Calculated results with some random noise added

Q: What does approximate HSE06 give for the S_Si-V_Si pair in diamond cubic Si [Fd-3m]?
A: The binding energy evaluated at mid-gap is 2.48 eV.

Task: estimate the approximate HSE06 result for a single Mg atom replacing Al in the first coordination shell of a single O vacancy in rhombohedral LaAlO3.
Answer: pair binding energy (Mg_Al(0) + v_O(+2) → Mg_Al–v_O(+2)) 0.19 eV

Task: estimate the approximate HSE06 result for Hf on Y's site next to interstitial O in cubic Y2O3 [Ia-3].
Answer: binding energy in the neutral charge state 2.96 eV

Task: estimate the approximate HSE06 result for C on the Si site paired with P substituting for Si in 3C-SiC.
Answer: binding energy (Fermi level at mid-gap) 0.12 eV

Task: estimate the approximate HSE06 result for one Hf atom in place of a host Si atom next to a single Mg atom replacing Si in α-quartz SiO2.
Answer: binding energy (positive if they attract) (Hf_Si(0) + Mg_Si(-2) → Hf_Si–Mg_Si(-2)) -0.2 eV

Task: estimate the approximate HSE06 result for a complex of Ge replacing a Ga atom and Zn replacing a Ga atom in β-Ga2O3.
Answer: association energy for Ge_Ga(+1) + Zn_Ga(0) → Ge_Ga–Zn_Ga(+1) -0.28 eV

Task: estimate the approximate HSE06 result for the Y_Ge substitutional defect next to a vacancy on the O sublattice in α-quartz GeO2 [P3121] (remark: Y_Ge can rearrange into a lower defect).
Answer: binding energy (positive if they attract) (between neutral defects) 1.67 eV

Task: estimate the approximate HSE06 result for the O monovacancy in the first coordination shell of La on the Hf sublattice in HfO2 [Pca21] (remark: the host may rearrange around La_Hf(+2)).
Answer: binding energy at E_F = the host's own trapped hole's level 0.45 eV

Q: What does approximate HSE06 give for a complex of one Hf atom in place of a host Al atom and Y at a site normally held by Al at nearest-neighbour separation in w-AlN?
A: The binding energy (positive if they attract) (between neutral defects) is 0.45 eV.

Task: estimate the approximate HSE06 result for the 1NN complex of an empty Ga lattice site with a single Zn atom replacing Ga in InGaZnO4 [P2/m] (an ordered alloy) (remark: the host may rearrange around Zn_Ga–v_Ga(0); the host may rearrange around v_Ga(0); v_Ga can rearrange into a lower defect).
Answer: complex binding energy with E_F at mid-gap 0.52 eV

Q: What does approximate HSE06 give for a missing B atom beside a Mg_B substitution in cubic BN (remark: Mg_B–v_B(0) can rearrange into a lower defect; Mg_B–v_B can rearrange into a lower defect)?
A: The neutral complex dissociation energy is 1.33 eV.

Task: estimate the approximate HSE06 result for the Fe_Ga-V_Ga complex in wurtzite GaN [P63mc].
Answer: binding energy (positive if they attract) (Fermi level at the conduction band's bottom) 0.09 eV